Learned estimates of DFT results (not simulated directly).

Task: estimate the ML-r2SCAN result for LaIn3Cu6Sn10 in Pmma.
Answer: ΔH_f -0.08 eV per atom

Task: estimate the ML-r2SCAN result for AuAlCr4S8 in F-43m.
Answer: ΔH_f -0.98 eV per atom